Predictions of a model fitted to DFT for known or invented materials (not first-principles results):

Formula, Method, Valence band step from GaGeTe to Al5C3N [eV]
hexagonal Al5C3N(0001)/rhombohedral GaGeTe(0001) interface, ML-r2SCAN+rVV10 with HSE06 band edges, -0.2